Surrogate-model predictions

When a film of cubic Ge(100) on tetragonal Cu2ZnGeTe4(100) is calculated with estimated r2SCAN+rVV10, the interface separation energy is 1.09 J/m^2.